Surrogate-model predictions

crystal & space group & system & theory & remark & result \\
\hline
α-quartz SiO2 & - & complex formed by a Sc substitutional on Si and an I substitutional on O & estimated HSE06 hybrid DFT & - & binding energy (positive means attraction) for I_O (q = +2) + Sc_Si (q = +1) → (I_O–Sc_Si) (q = +3) 3.78 eV \\
3C-SiC & F-43m & Ge on Si's site next to K on C's site & surrogate HSE06 hybrid DFT & - & binding energy (positive means attraction) for Ge_Si (q = 0) + K_C (q = +2) → (Ge_Si–K_C) (q = +2) 0.33 eV \\
β-Ga2O3 & C2/m, monoclinic & complex formed by a Na interstitial defect and an Y substitutional on Ga & ML-predicted HSE06 hybrid DFT & - & binding energy (positive means attraction) for Y_Ga (q = 0) + Na_i (q = +1) → (Y_Ga–Na_i) (q = +1) 0.08 eV \\
monoclinic ZrO2 & P21/c & Cd on Zr's site next to Ga on Zr's site & ML-HSE06 hybrid DFT & - & binding energy (positive means attraction) for Fermi level at the host's own trapped hole's level 0.73 eV \\
CuAu-type InGaAs2 & - & complex formed by an Y substitutional on Ga and a W substitutional on In, ordered alloy phase & ML-estimated HSE06 hybrid DFT & - & binding energy (positive means attraction) for EF at the VBM 0.01 eV \\
α-Al2O3 & - & complex formed by a Sr substitutional on Al and a S substitutional on O & ML-estimated HSE06 hybrid DFT & shallow levels aren't counted & (4+/3+) transition level above the valence band 0.41 eV \\
sphalerite (ZnS) & - & complex formed by an O interstitial defect and a Mn interstitial defect & estimated HSE06 hybrid DFT & shallow levels aren't counted & (0/-) acceptor level below the conduction band 1.56 eV \\
bixbyite Y2O3 & - & Mn hopping between interstitial positions, charge state +1 & ML-predicted r2SCAN meta-GGA & - & migration barrier 0.77 eV \\
ordered zinc-blende SiGe & - & vanadium hopping between interstitial positions, charge state 0 & surrogate HSE06 hybrid DFT & - & migration barrier 1.39 eV \\
m-HfO2 & - & complex formed by a Co interstitial defect and an Al substitutional on Hf & ML-estimated HSE06 hybrid DFT & shallow levels aren't counted & (-/2-) double acceptor level above the valence band 5.36 eV \\
LaAlO3 & R-3c & Au migration by the interstitial mechanism, rhombohedral, charge +1 & ML-estimated r2SCAN meta-GGA & - & migration barrier 1.16 eV \\
AlN & - & complex formed by a Fe interstitial defect and an Al monovacancy & estimated HSE06 hybrid DFT & - & binding energy (positive means attraction) for neutral pair from neutral constituents 5.56 eV \\
cubic diamond (C) & - & complex formed by substitutional Sc and substitutional Ge & ML-HSE06 hybrid DFT & shallow levels aren't counted & (+/0) donor level above the valence band 2.7 eV \\
β-Si3N4 & - & complex formed by a B substitutional on Si and an As substitutional on Si & ML-estimated HSE06 hybrid DFT & - & binding energy (positive means attraction) for EF at the CBM -1.2 eV \\
zircon-type HfSiO4 & - & complex formed by a Sn substitutional on Hf and a Ge substitutional on Si & surrogate HSE06 hybrid DFT & - & binding energy (positive means attraction) for EF at the VBM -0.03 eV \\
anatase TiO2 & - & Be–vacancy pair moving on the Ti sublattice, charge state -6 & ML-estimated HSE06 hybrid DFT & - & migration barrier 1.93 eV \\